Estimates from a network trained on simulations for known or invented materials (not calculations):

compound, method, remark, ΦBn [eV]
Au(110) contact to 1L-PtS2, ML-r²SCAN+rVV10 with HSE06 band edges, this method failed a lab check, 0.84
IrO2(110) contact to 1L-WS2, ML-r²SCAN+rVV10 with HSE06 band edges, this method failed a lab check, 1.56
VSe2 contact to 1L-ZrS2, ML-r²SCAN+rVV10 with HSE06 band edges, this method failed a lab check, 0.34
Ir(111) contact to 1L-phosphorene, ML-r²SCAN+rVV10 with HSE06 band edges, this method failed a lab check, 0.39